Machine-learning estimates, not calculations

estimated HSE06 predicts that Ti substituting for Al paired with Te on the N sublattice at nearest-neighbour distance in wurtzite AlN (remark: shallow levels aren't counted) has a transition level below conduction band (0/-1) of 0.09 eV.